Within ML-r²SCAN, CaZn2 in P6/mmm is found to have a lowest Drude plasma frequency of 6.0 eV. tetragonal AuNi5As in P4/mmm was studied in ML-r²SCAN, where its lowest Drude plasma frequency equals 4.1 eV.